According to an ML model of the study of adsorption in HSE06 (starting from r2SCAN's structures), a (111)-oriented AlP surface [F$\bar{4}$3m] has an oxygen adsorption energy calculated with the HSE06 hybrid functional of 0.1 eV.
According to ML-r2SCAN, a (310)-oriented CrCo$_{3}$ surface [Pm$\bar{3}$m] has a *H$_{2}$O adsorption energy ΔE from r2SCAN of -0.7 eV.
According to ML-r2SCAN, the (21-30) surface of Ti2MnCr3 [P63/mmc] has a ΔE_O* (r2SCAN) of -3.4 eV.
According to ML-RPBE, a (110)-oriented Os$_{3}$Ir$_{2}$Ca$_{5}$O$_{15}$ surface [P4$_{2}$/nmc] has a RPBE adsorption energy of H of -1.0 eV.
According to ML-r2SCAN, a (110)-oriented Pt$_{23}$OsCo$_{24}$ surface [Cmmm] has a ΔE_H* (r2SCAN) of -0.6 eV.
At the ML-RPBE level, a (0001)-oriented Ru$_{3}$Co surface [P$\bar{6}$m2] shows a DFT-RPBE CO adsorption energy of -1.6 eV.
According to an ML model of the study of adsorption in HSE06 (starting from r2SCAN's structures), a (001)-oriented Pt$_{9}$CoSc$_{2}$ surface [P4/mmm] has a hydrogen adsorption energy calculated with the HSE06 hybrid functional of -0.7 eV.
According to ML-RPBE, a (110)-oriented IrSrO$_{2}$ surface [Cmcm] has a DFT-RPBE OH adsorption energy of 0.1 eV.